SiSn3Te2S6 in R3m, rhombohedral by ML-LDA → modulus of rigidity 18.3 GPa
MgCdZn2Be4Se8 in P-4, tetragonal by ML-r2SCAN → ε_elec from r2SCAN 5.76
RuO2(110)/TiAl(101) interface by ML-r2SCAN+rVV10 (remark: this method failed a lab check) → work of separation (WoS) 4.76 J/m2
Sr0.5Pb0.5TiO3/KTa0.75Nb0.25O3 on KTaO3(001) by an ML model of a dielectric-dependent hybrid + spin-orbit coupling (remark: this method failed a lab check) → electron barrier from Sr0.5Pb0.5TiO3 into KTa0.75Nb0.25O3 -0.18 eV
amorphous Se37Zr33La30 oxide by ML-r2SCAN+rVV10 (remark: a learned potential made the glass) → ΔE_form -2.74 eV per atom
Ta2NbMoTe8 in Pm, monoclinic by ML-r2SCAN → ΔHf -0.43 eV per atom
Ge0.1875Si0.8125/AlAs heterojunction grown on GaAs(110) by ML-HSE06 + spin-orbit coupling (remark: this method failed a lab check) → hole barrier from Si0.8125Ge0.1875 into AlAs 0.63 eV
HfSe3(001) covered by TaB2(10-12) by ML-r2SCAN+rVV10 with HSE06 band edges (remark: this method failed a lab check) → n-SBH 0.08 eV
Na4SnHgBiP in Cc by ML-r2SCAN+rVV10 → modulus of rigidity 14.4 GPa
BaCuPaS4 in P21/m, monoclinic, temperature: 300 by ML-r2SCAN → lattice contribution to the thermal conductivity at room temperature (directional average, single isotope per element, r2SCAN + BTE) 1.14 W/m-K
PbTi3O7(001)/BaNiF6(11-20) stack by ML-r2SCAN+rVV10 with HSE06 band edges → hole barrier from PbTi3O7 into BaNiF6 2.97 eV
CuPSb2 in P-3, trigonal by ML-r2SCAN+rVV10 → predicted band gap 0.00 eV
Dion–Jacobson RbSr2Nb3O10 by ML-r2SCAN → me* 0.45 m0
CuAl/GaP(100) interface by ML-r2SCAN → specific interface energy γi 1.02 J/m2
CaRu2B2(001) slab in I4/mmm, tetragonal by ML-r2SCAN → surface formation energy 1.21 J/m2
SrPb4Te5(101) slab in I4/m, tetragonal by ML-r2SCAN+rVV10 → IP 4.91 eV
HfZr5Be2B10 in P2/m by ML-r2SCAN → predicted band gap 0.00 eV
corundum-type Al2O3(01−12)/Mg(0001) interface by ML-r2SCAN+rVV10 (remark: this method failed a lab check) → work of separation (WoS) 0.94 J/m2
SrFePb3 in Cmmm, (131) surface by ML-r2SCAN → work function 3.68 eV
Sr2Cu5Zn4 in Fmmm by ML-r2SCAN → plasma energy ħω_p 4.60 eV
amorphous Pr0.9Sc0.1O1.5 gate dielectric on 4H-SiC by ML-r2SCAN with hybrid band edges (remark: a learned potential made the glass; this method failed a lab check; 4f levels left out) → conduction band offset (barrier for electrons) -0.13 eV
Sr6CaHf(BO3)6 in R-3, rhombohedral, Li_Sr defect, in the growth that favours it most by ML-r2SCAN with HSE06 band edges (remark: further charges may be stable) → defect formation enthalpy with the Fermi energy at midgap 0.13 eV
ZnCo7I14Br2O48 in Cc, monoclinic by ML-r2SCAN → ΔHf -0.50 eV per atom
Mg2PaN3 in Immm, N on Mg's site by ML-HSE06 (remark: further charges may be stable) → acceptor ionization energy (0/1-) 1.26 eV